At the ML-r²SCAN+rVV10 level, Na2CePbSe2S2 (space group Cmmm) shows a bandgap calculated with spin–orbit coupling (SOC) of 0.35 eV.

At the ML-DFT-r2SCAN level, Mo2Ir2PdB5 (space group Imm2) shows a bandgap calculated with spin–orbit coupling (SOC) of 0.00 eV.